melt-quenched amorphous Ta-Si-O-N (cation ratio Ta:Si = 94:6, N/(N+O) = 0.42) by ML-r²SCAN+rVV10 (remark: a learned potential made the glass) -> tensile modulus 135 GPa
a-Ti–Cu–B (51 at.% Ti, 26 at.% Cu and 23 at.% B) by ML-DFT (r2SCAN) (remark: a learned potential made the glass; the modulus is about 15% above a fully relaxed glass's) -> tensile modulus 133 GPa
amorphous Fe77P13Mo6Ca4 by ML-DFT (r2SCAN) (remark: a learned potential made the glass; the modulus is about 15% above a fully relaxed glass's) -> tensile modulus 129 GPa
a-Ni–Mo–La (56 at.% Ni, 31 at.% Mo and 13 at.% La) by ML-DFT (r2SCAN) (remark: a learned potential made the glass; the modulus is about 15% above a fully relaxed glass's) -> tensile modulus 96 GPa
melt-quenched amorphous SnGaHfZnOx (Sn:Ga:Hf:Zn = 48:23:17:12) by ML-r²SCAN+rVV10 (remark: a learned potential made the glass) -> tensile modulus 129 GPa
melt-quenched amorphous LaHfAlBaOx (La:Hf:Al:Ba = 40:32:17:11) by ML-r²SCAN+rVV10 (remark: a learned potential made the glass) -> tensile modulus 91 GPa
amorphous Al78Ge22 oxide by ML-r²SCAN+rVV10 (remark: a learned potential made the glass) -> tensile modulus 144 GPa
melt-quenched amorphous KZrGeOx (K:Zr:Ge = 49:41:10) by ML-r²SCAN+rVV10 (remark: a learned potential made the glass) -> tensile modulus 51.7 GPa